Surrogate-model predictions

ML-predicted r2SCAN+rVV10 predicts that Cmcm YSi(001) on Pnma CaH2(011) (remark: this method failed a lab check: work of separation) has a work per unit area to separate the interface into two free surfaces of 1.2 J m-2.
ML-predicted r2SCAN+rVV10 predicts that orthorhombic ScAlN2(010) [wurtzite (10-10)] on rhombohedral CuAlO2(11-20) has a work per unit area to separate the interface into two free surfaces of 1.8 J m-2.